# Approximate values from a learned model for real and hypothetical materials

- rhombohedral Na8SnSi6O18 [R-3m]: ML-r2SCAN specific heat c_v at 298 K 0.755 J/g·K
- Pt2Gd2O7 pyrochlore: ML-r2SCAN specific heat c_v at 298 K 0.253 J/g·K